Tl2Ag4IrRh2Se10 (P-6, no. 174) | ML-r²SCAN | shear elastic modulus 18 GPa
Ag2HgZn2 (I4mm, no. 107) | ML-r²SCAN | shear elastic modulus 20 GPa
TiPdPt2 (P4/mmm, no. 123) | ML-r²SCAN | shear elastic modulus 112 GPa
Sc2Nb2ZnGa2Au (P2_1/m, no. 11) | ML-r²SCAN | shear elastic modulus 56 GPa
Y2Zn5Ag2Au2 (Cm) | ML-r²SCAN | shear elastic modulus 28 GPa
Os3Ni (Pmmn, no. 59) | ML-r²SCAN | shear elastic modulus 171 GPa
La2AuAgZn4 (P6_3mc, no. 186) | ML-r²SCAN | shear elastic modulus 25 GPa
TaB4Ga (P4_2/mmc, no. 131) | ML-r²SCAN | shear elastic modulus 129 GPa
Ta2Ir4InGa (P4/mmm) | ML-r²SCAN | shear elastic modulus 87 GPa
TbHCl2 (P-42m, no. 111) | ML-r2SCAN+rVV10 | shear elastic modulus 23 GPa
Ba2P (I-42d, no. 122) | ML-r2SCAN+D4 | shear elastic modulus 11 GPa
La4Ge3AsPd4 (R3) | ML-r²SCAN | shear elastic modulus 29 GPa